The numbers that follow are not calculations or measurements: all are machine-learned estimates of what the specified method would give. Some random noise has been added.

Here the work of adhesion (energy per area to part the interface into relaxed surfaces, leaving the impurity where the energy is lower) for Ag(001)/TaSi2(11-21) with carbon impurities at 1.0e15 cm⁻² between film and substrate (remark: this method has passed no lab check, and failed one on pairs that react) is given by ML-r²SCAN+rVV10 as 1.47 J m-2.
For reference, the ML-HSE association energy (neutral pair from neutral constituents, positive means attraction) for Cl on O's site next to interstitial Cl in cubic Sc2O3 (Ia-3) is about 3.5 eV.
Using ML-r²SCAN, we find that the interface segregation energy (lowest-energy interface site minus semiconductor bulk site) for a single boron atom replacing Si located at the Si(110)/Os boundary (remark: an idealized interface) is -0.8 eV.
Evaluating the segregation energy for the lithium interstitial at the interface of Si(100) with an overlayer of a-Y2O3 (remark: an idealized interface; a learned potential made the glass) with ML-r²SCAN gives -1.37 eV.
For Fe in an interstitial position paired with Zr in an interstitial position (Fe<sub>i</sub>–Zr<sub>i</sub>) in zinc blende ZnTe, the complex binding energy (energy released on pairing) for neutral pair from neutral constituents at the ML-HSE level of theory is about 1.9 eV.
The ML-HSE binding energy Eb (positive if bound) for neutral pair from neutral constituents for Br on Te's site next to N on Te's site in ZnTe (F-43m) is 2.1 eV.
Evaluating the segregation energy (minimum dopant energy over interface sites minus its energy within the semiconductor) for the Cr3Ga/Si(110) interface with the Cu_i defect (remark: an idealized interface) with ML-r²SCAN gives -1.7 eV.
If you need the segregation energy per dopant atom for a single titanium interstitial at the interface of a-Zn0.7Zr0.3O1.3 on Si(100) (remark: an idealized interface; a learned potential made the glass), ML-r²SCAN gives -1.55 eV.
Method: ML-r²SCAN+rVV10; property: relaxed adhesion energy (work per area to split the interface, minimized over which surface keeps the impurity); structure: Nb(110) on NbB(111) with chromium at 12.1 atoms per nm² between them (remark: this method has passed no lab check, and failed one on pairs that react); value: about 4.63 J m-2.
Next is a substitutional hydrogen dopant neighboring a substitutional palladium dopant (H<sub>Ge</sub>–Pd<sub>Ge</sub>) in diamond-cubic germanium (Fd-3m, #227), where ML-HSE puts the complex binding energy (isolated defects minus complex) for neutral pair from neutral constituents at about 1.53 eV.
The ML-r²SCAN functional places the relaxed adhesion energy (work per area to split the interface, minimized over which surface keeps the impurity) for LiF(001) covered first with chlorine at 0.50 monolayer coverage and then with In(101) (remark: not checked against measurements) at about 0.0 J m-2.
For the incremental binding energy (separate cluster and interstitial minus the combined complex, all neutral) for the complex formed when an extra nitrogen atom between lattice sites joins the S3V cluster in diamond-cubic Ge, the ML-HSE value is 1.8 eV.
The ML-r²SCAN value of the work of separation for the CuPd(110)/WO2(100) junction incorporating fluorine at a coverage of 0.33 ML (remark: not checked against measurements) is about 0.0 J m-2.
